Estimated by a model fitted to DFT

Compound  Theory  Remark  Work of separation W$_{sep}$ [J/m2]
KDyS$_{2}$(10$\bar{1}$1) [R$\bar{3}$m] on top of CaZn$_{2}$As$_{2}$(0001) [P$\bar{3}$m1]  ML-predicted r²SCAN+rVV10  -  0.5
NbGe$_{2}$(0001) [P6$_{2}$22] on top of XeF$_{3}$(10$\bar{1}$) [P2$_{1}$/c]  ML-predicted r²SCAN+rVV10  this method failed a lab check: work of separation  3.56
Nb$_{3}$Ge(100) [Pm$\bar{3}$n] on top of Ni$_{3}$B(011) [Pnma]  ML-predicted r²SCAN+rVV10  -  4.92
ReO$_{3}$(110) (rhenium trioxide structure) covered by Al$_{3}$Sc(111)  ML-predicted r²SCAN+rVV10  this method has passed no lab check, and failed one on pairs that react  2.01